## cubic Ti3IrAl2N in Fd-3m, cubic
ML-r2SCAN results
G: 124 GPa

## monoclinic BaGe2Ga2 in P21/c, monoclinic, (110) surface plane
ML-RPBE results
ΔE_N (RPBE): 0.4 eV

## film of Sn(100) on SrF2(111)
ML-r2SCAN+rVV10 results
remark: this method failed a lab check
interfacial cleavage energy: 0.3 J/m²

## monoclinic Nb3Al4Ag3O15 in C2/m, monoclinic
ML-HSE06 results
high-frequency dielectric constant: 3.9

## monoclinic CsAu(NH3) in C2/c, monoclinic, gold antisite on the cesium site
ML-HSE06 results
remark: further charges may be stable
acceptor ionization energy (0/1−): 1.3 eV

## Sr0.5Ca0.5Hf0.5Sn0.5O3/Pb0.5Ba0.5ZrO3 heterostructure, strained to PrScO3 (001)
an ML model of a dielectric-dependent hybrid + spin-orbit coupling results
remark: this method failed a lab check
valence band lineup (Sr0.5Ca0.5Hf0.5Sn0.5O3 measured from Ba0.5Pb0.5ZrO3): -1.3 eV

## tetragonal Os6Ga2C in P4/mmm, tetragonal
ML-r2SCAN results
enthalpy of formation: 0.1 eV atom⁻¹

## orthorhombic Sr2AlCu5P3Pt10 in Cmc21, orthorhombic
ML-r2SCAN results
plasma frequency: 2.8 eV

## rhombohedral Ca9Pd in R-3, rhombohedral
ML-r2SCAN results
bulk modulus B: 19 GPa

## cubic Ni3AuO in Pm-3m, cubic
ML-r2SCAN results
G: 59 GPa

## triclinic Tb8V8In7Cu in P1, triclinic
ML-r2SCAN results
plasma frequency: 1.2 eV

## β-Al0.5Ga1.5O3/β-Al0.5In0.25Ga1.25O3 on β-Al1.25Ga0.75O3(−201)
an ML model of a dielectric-dependent hybrid + spin-orbit coupling results
remark: this method failed a lab check
conduction band lineup (β-Al0.5In0.25Ga1.25O3 measured from β-Al0.5Ga1.5O3): -0.2 eV

## Si9Ti5Ge2O32 in P1
ML-HSE06 results
enthalpy of formation: -2.8 eV atom⁻¹

## 1L-PtSe2/Os(10-10) interface
ML-r2SCAN+rVV10 results
unrelaxed W_sep: 2.4 J/m²

## Cu2Hf2O5 in Fddd
ML-r2SCAN results
estimated band gap: 1.7 eV

## HfSe3(10-1) (P21/m) grown on CsS(101) (Immm)
ML-r2SCAN+rVV10 with HSE06 band edges results
valence band lineup (HfSe3 measured from CsS): 0.1 eV